Output of a DFT surrogate for real and hypothetical materials:

1. RhAlO$_4$ [I4$_1$md], (1 0 0) facet: ML-RPBE adsorption energy of N by RPBE 1.41 eV
2. AlCa on amorphous SiO2: ML-r²SCAN (remark: a learned potential made the glass) unrelaxed work of separation 2.19 J/m²
3. Ac$_2$O$_2$S [P$\bar{3}$m1]: ML-r²SCAN mean linear thermal expansion at 300 K 9.0 ppm/K
4. Rh(111) on Ga$_2$O$_3$(0001) (corundum structure): ML-r2SCAN+rVV10 with HSE06 band edges electron barrier 2.14 eV
5. amorphous As55Te8Ge37: ML-HSE06 (remark: a learned potential made the glass) predicted gap without tail states 1.49 eV
6. TaY gate on amorphous HfSiO$_4$: ML-r²SCAN (remark: a learned potential made the glass; this method failed a lab check) effective work function 3.71 eV
7. VP$_2$O$_7$ [Pbca]: ML-r2SCAN+U mean electron mass 6.9 electron masses
8. NiZn$_{12}$VSr$_3$ [P$\bar{3}$1m], (10$\bar{1}$1) facet: ML-r²SCAN surface energy 0.90 J/m²